Machine-learning estimates, not calculations

compound; symmetry; case; functional; remark; result
periclase (magnesium oxide); -; defect pair of a Cu interstitial defect and Li substituting for Mg; surrogate hybrid DFT (HSE06); shallow levels aren't counted; transition level below conduction band (0/-2) 0.2 eV
germanium-I; -; defect pair of a substitutional Sr impurity and a substitutional Sn impurity; ML-estimated hybrid DFT (HSE06); shallow levels aren't counted; transition level below conduction band (0/-1) 0.25 eV
cuprite cuprous oxide; -; defect pair of N substituting for O and Fe substituting for Cu; ML-predicted hybrid DFT (HSE06); shallow levels aren't counted; transition level below conduction band (+1/0) 1.99 eV
β-silicon nitride; -; defect pair of a Na interstitial defect and Ag substituting for Si; ML-predicted hybrid DFT (HSE06); shallow levels aren't counted; transition level below conduction band (+1/0) 5.42 eV
monoclinic HfO2; P21/c; As on O's site next to N on O's site; ML-predicted hybrid DFT (HSE06); shallow levels aren't counted; transition level below conduction band (+1/0) 2.98 eV
wurtzite aluminum nitride; P6_3mc; defect pair of P substituting for N and Fe substituting for Al; ML-estimated hybrid DFT (HSE06); shallow levels aren't counted; transition level below conduction band (+3/+2) 5.28 eV
α-Al2O3; R-3c; Li on Al's site next to Sn on Al's site; estimated hybrid DFT (HSE06); shallow levels aren't counted; transition level below conduction band (-1/-3) 1.4 eV
cubic boron arsenide; F-43m; defect pair of Cd substituting for B and Be substituting for B; ML-predicted hybrid DFT (HSE06); shallow levels aren't counted; transition level below conduction band (+1/0) 1.8 eV
cubic yttrium oxide; Ia-3; defect pair of a Cu interstitial defect and Zr substituting for Y; surrogate hybrid DFT (HSE06); shallow levels aren't counted; transition level below conduction band (+2/0) 1.19 eV
sinoite (disilicon dinitride oxide); -; defect pair of F substituting for O and Be substituting for Si; estimated hybrid DFT (HSE06); shallow levels aren't counted; transition level below conduction band (+1/0) 6.4 eV
monoclinic zirconia; -; defect pair of a Mn interstitial defect and In substituting for Zr; estimated hybrid DFT (HSE06); shallow levels aren't counted; transition level below conduction band (0/-1) 1.48 eV
ZB indium phosphide; -; defect pair of a Cl interstitial defect and W substituting for In; surrogate hybrid DFT (HSE06); shallow levels aren't counted; transition level below conduction band (+1/0) 0.5 eV
4H-SiC; P63mc; Be on Si's site next to Se on Si's site; estimated hybrid DFT (HSE06); shallow levels aren't counted; transition level below conduction band (0/-1) 0.34 eV
h-boron nitride; P6_3/mmc; defect pair of a B vacancy and W substituting for B; ML-estimated hybrid DFT (HSE06); shallow levels aren't counted; transition level below conduction band (+2/+1) 4.67 eV
zinc blende gallium arsenide; -; defect pair of Sr substituting for Ga and Ga on the As site; ML-estimated hybrid DFT (HSE06); shallow levels aren't counted; transition level below conduction band (0/-1) 0.83 eV
rutile GeO2; P42/mnm; Ba on Ge's site next to Nb on Ge's site; ML-estimated hybrid DFT (HSE06); shallow levels aren't counted; transition level below conduction band (0/-1) 2.39 eV
wurtzite beryllium oxide; P6_3mc; defect pair of Te substituting for O and Mg substituting for Be; ML-predicted hybrid DFT (HSE06); shallow levels aren't counted; transition level below conduction band (+1/0) 7 eV
beta-gallium oxide; C2/m; defect pair of W substituting for Ga and In substituting for Ga; ML-predicted hybrid DFT (HSE06); shallow levels aren't counted; transition level below conduction band (+3/+2) 2.41 eV
rutile tin dioxide; -; defect pair of a H interstitial defect and Mo substituting for Sn; ML-hybrid DFT (HSE06); shallow levels aren't counted; transition level below conduction band (+2/+1) 0.67 eV
alpha-calcium fluoride; -; defect pair of P substituting for F and Hf substituting for Ca; ML-hybrid DFT (HSE06); shallow levels aren't counted; transition level below conduction band (+1/0) 4.61 eV
diamond cubic silicon; -; defect pair of a substitutional S impurity and a substitutional Pd impurity; surrogate hybrid DFT (HSE06); shallow levels aren't counted; transition level below conduction band (+1/0) 0.47 eV
zinc-blende ZnS; F-43m; Mg on Zn's site next to Na on Zn's site; surrogate hybrid DFT (HSE06); shallow levels aren't counted; transition level below conduction band (0/-1) 3.29 eV
zinc blende gallium phosphide; F-43m; defect pair of a H interstitial defect and Be substituting for Ga; ML-predicted hybrid DFT (HSE06); shallow levels aren't counted; transition level below conduction band (0/-2) 0.32 eV
anatase titanium dioxide; -; defect pair of P substituting for O and F substituting for O; estimated hybrid DFT (HSE06); shallow levels aren't counted; transition level below conduction band (+6/0) 1.09 eV